compound	space group	system	theory	remark	result
film of Ba3As14(010) on Nb2O5(100)	-	-	ML-r²SCAN+rVV10	this method failed a lab check	work of separation W_sep 0.49 J m-2
Mn12H22Br10O8	P-1	-	ML-r²SCAN+rVV10	-	estimated band gap 2.63 eV
Y5RhIr4	P6_3/mcm	-	ML-DFT (r2SCAN)	-	shear modulus 44.3 GPa
HfRh–O-terminated diamond(100) interface	-	-	ML-DFT (r2SCAN)	-	interface energy -5.37 J m-2
BaBe2Ge2O7	P21/c	neutral Ge vacancy, Ge-rich	ML-DFT (r2SCAN)	-	E_form 9.05 eV
amorphous Fe53La33C5Ta9	-	-	ML-DFT (r2SCAN)	a learned potential made the glass	ρ 7.54 g/cc
C6H10ClNO (100)	C2/c	-	ML-r²SCAN+rVV10	-	IP 5.66 eV
scandium arsenate (ScAsO4)	P2/c	-	ML-r²SCAN, quasi-harmonic to first order	-	αV/3 at 300 K (r2SCAN) 6.3 ppm/°C
a-GeTeSe (atomic ratio Ge:Te:Se = 51:35:14)	-	-	ML-r²SCAN with HSE06's shift	a learned potential made the glass; this method failed a lab check	estimated Tauc bandgap Eg 0.43 eV
Y6Tm2Al4Fe3C	P-4m2	-	ML-DFT (r2SCAN)	-	E_f -0.29 eV/atom
Pnma Ca2Sn(001) on Fd-3m Gd2Ti2O7(100)	-	-	ML-r²SCAN+rVV10	this method failed a lab check	work of separation W_sep 1.50 J m-2
Ti2TcCo6 (110)	C222	-	ML-BEEF-vdW, on RPBE's structures	-	BEEF-vdW sulfur adsorption energy E_ads -2.73 eV
Ba4PdB	P2/m	-	ML-r²SCAN+rVV10	-	E_f -0.17 eV/atom
GaAlAsP	R3m	substitutional vanadium on the Al site	an ML model of the study of a defect (r²SCAN, against HSE06's band edges)	further charges may be stable	defect formation energy for a midgap Fermi level, minimized over the allowed atomic chemical potentials 1.44 eV
a-Y–Al–Si–Sn–O (14.5 at.% Y, 8.6 at.% Al, 8.2 at.% Si, 5.9 at.% Sn and 62.8 at.% O)	-	-	ML-DFT (r2SCAN)	a learned potential made the glass	εs 12.2
LaYNi2GePt	I4mm	-	ML-DFT (r2SCAN)	-	estimated band gap 0.00 eV